Estimates from a network trained on simulations for real and hypothetical materials (not first-principles results):

Crystal & Space group & Theory & Result \\
\hline
HfNiPb & F-43m & ML-r²SCAN & vibrational Helmholtz free energy at 600 K -177 meV/atom \\
MgO2 & Pa-3 & ML-r²SCAN & spacing of the two lowest CBs 0.03 eV \\